# Predictions of a model fitted to DFT for known or invented materials (not first-principles results)

hexagonal La8N3GaSe4 (No. 191) / ML-r2SCAN+rVV10 / cohesive energy (E_coh) 5.7 eV/atom